# Neural-network predictions (not first-principles results)

At the ML-r²SCAN+rVV10 level, a cubic LaTe(100)/tetragonal BaCu2O2(100) junction (remark: this method failed a lab check) shows an ideal work of separation (W_sep) of 1.13 J/m².
At the ML-r²SCAN+rVV10 level, P63/mmc Os(0001) on P63mc ZnS(0001)B [4H polytype], fit 2 (remark: this method failed a lab check) shows an ideal work of separation (W_sep) of 2.06 J/m².